Values estimated by a neural network for possibly hypothetical materials (not calculations).

We ran ML-r2SCAN with HSE06 band edges on diamond(111) with a TiAl₂ overlayer (remark: this method failed a lab check) and found that its electron barrier is 4.07 eV.
When Zn(NH₃)₂Br₂ [C2/m] is calculated with ML-r2SCAN+rVV10, the predicted band gap is 4.09 eV.
We ran ML-r²SCAN on Cd3Zr on amorphous Al2O3 (remark: a learned potential made the glass) and found that its unrelaxed work of separation is 0.87 J/m².
When the β-Ga₁.₅In₀.₅O₃/β-Al₀.₂₅In₀.₂₅Ga₁.₅O₃ heterojunction (substrate: β-Ga₂O₃(010)) is calculated with an ML model of a dielectric-dependent hybrid + SOC (remark: this method failed a lab check), the hole barrier from the first layer into the second is 0.03 eV.
We ran ML-r²SCAN on Be₃Ga₈O₆N₆ [Pmm2] (temperature: 300) and found that its mean lattice thermal conductivity with one isotope of each element at 300 K by the Boltzmann equation in r2SCAN is 35 W/(m K).
When Rh₂RuGe₂(101̄1) [P3̄1m] is calculated with ML-r²SCAN, the surface energy is 1.63 J/m2.
When the Zr₂PTe₂ bilayer is calculated with ML-r2SCAN+rVV10 (remark: this method failed a lab check), the work of separation is 0.361 J/m².
When monolayer GeSe on As(0001) is calculated with ML-r2SCAN+rVV10, the unrelaxed work of separation is 0.36 J/m².